Rough figures, taken from calculations and perturbed at random.

In approximate hybrid DFT (HSE06), the metastable transition level below conduction band (+3/+2) associated with the vacancy–Al complex (V_O–Al_Zn) in ZnO (zinc monoxide) is about 0.32 eV.
With the approximate hybrid DFT (HSE06) functional, the binding energy (positive if they attract) (between neutral defects) for the H–Sn complex (Hᵢ–Sn_Ga) in monoclinic InGaZnO₄ (indium gallium zinc oxide) (P2/m, modeled as an ordered alloy) works out to -0.1 eV.
System: the Se impurity in Cu at T = 800 K; functional: approximate DFT (r2SCAN); segregation energy at the deepest site: -1.29 eV.
Next is the vacancy–Sr complex (V_O–Sr_La) in hexagonal lanthanum sesquioxide (P-3m1), where approximate DFT (r2SCAN) puts the lowest energy found relative to the nearest pair (charge +1, 4.59 Å apart) at 0.2 eV.
Using approximate hybrid DFT (HSE06), we find that the binding energy (positive if they attract) (between neutral defects) for As on Ge's site next to Si on Ge's site in rutile GeO2 (P42/mnm) is -0.1 eV.
At the approximate DFT (r2SCAN) level, the segregation energy (from the interior of Si) for the Si₀.₅Ge₀.₅/Si(001) heterostructure with an interfacial Ge or Si atom replaced by Sb (0.84 x 10^14 cm^-2) (remark: the alloy is an ordered stand-in) is about 0.03 eV.
For Si on Sc's site next to interstitial H in cubic Sc2O3 (Ia-3), approximate hybrid DFT (HSE06) gives the metastable transition level above valence band (-1/-2) as 5.0 eV.
Approximate hybrid DFT (HSE06) predicts the transition level above valence band (-2/-3) for the Nb–Ba complex (Nb_Hf–Ba_Hf) in baddeleyite-type hafnium(IV) oxide to be 4.84 eV.
Question: For a substitutional B impurity (Ga or In site) at the In₀.₂₅Ga₀.₇₅As/GaAs(001) interface (1.56 x 10^14 cm^-2), what is the shift of the band offsets (In0.25Ga0.75As less GaAs) in approximate hybrid DFT (HSE06)? Answer: -0.01 eV.
The short answer is that the approximate hybrid DFT (HSE06) segregation energy (from the interior of GaAs) for a substitutional C impurity (As or P site) at the In₀.₅Ga₀.₅P/GaAs(001) interface (1.56 x 10^14 cm^-2) is 0.06 eV.
